In place of calculations or measurements, all entries below give a machine-learned model's estimate of what the named method would yield. Some random noise has been added.

Going by ML-estimated HSE06, the pair binding energy (neutral charge states, negative if unbound) for the nearest-neighbour configuration of an interstitial vanadium atom and one N atom in an interstitial position in fluorite CaF2 should be 7.0 eV.
Checked the ML-estimated HSE06 binding energy for interstitial Co with an extra F atom between lattice sites as its nearest neighbour in bixbyite Y2O3 (remark: all defects neutral) and got 3.6 eV.
Using ML-estimated HSE06, we find that the pairing energy (isolated neutral defects minus neutral pair, positive if bound) for the Sb-on-N substitution as a nearest neighbour of Ta at a site normally held by B in cubic BN is -1.0 eV.
Using ML-estimated HSE06, we find that the pair binding energy (energy of the isolated neutral defects minus that of the neutral pair) for a defect pair in rutile TiO2 with Ni occupying one Ti site next to a single H atom replacing O is 1.0 eV.
The entry for a complex of the S-on-O substitution and the Zn interstitial at nearest-neighbour separation in TiO2 (P42/mnm) records the ML-estimated HSE06 binding energy (energy released when two neutral defects form a neutral pair) as 0.5 eV.
Our ML-estimated HSE06 estimate of the binding energy for one Sc atom in an interstitial position directly beside Mo at an interstitial site in monoclinic HfO2 (remark: all defects neutral) is 0.03 eV.
According to ML-estimated HSE06, the defect binding energy (pair and separate parts all uncharged, positive means bound) for the nearest-neighbour pair of an extra Ag atom between lattice sites and the La-on-Ti substitution in rutile TiO2 equals 3.2 eV.
For a system consisting of one H atom in place of a host N atom directly beside P occupying one N site in wurtzite GaN, the ML-estimated HSE06 defect-pair binding energy (all species neutral, positive for attraction) is 0.9 eV.
